Estimates, from a fitted model

compound | ML-estimated C12 [GPa]
ErOF: 100
ZrN0.9118C0.0282: 110
Mo3Sb4.84Te2.16: 70
Cu6Mn10Y3B6O19: 90
CoW: 230
GaVO4 (gallium vanadium oxide): 90
Hf0.84Y0.16O1.909 (hafnium yttrium oxide): 130
Co-Pt compound Co0.54Pt1.46: 210
Ni-Mg compound NiMg3: 49
TmHO: 71
KBr0.06Cl0.94 (Fm-3m): 7.0
HoNi2B0.4Si1.6C: 120
Al-Pt compound Al0.56Pt3.44: 230
Hg0.1Na0.9 (Im-3m): 7.5
Co-Fe-Nd compound Co4FeNd: 100